Surrogate-model predictions (not simulated directly).

At the ML-r2SCAN+rVV10 level, SrGaAlTe4 (space group P4/nbm) shows a formation enthalpy of -0.9 eV/atom.

According to ML-r2SCAN, YBaSn (space group No. 186) has a formation enthalpy of -0.7 eV/atom.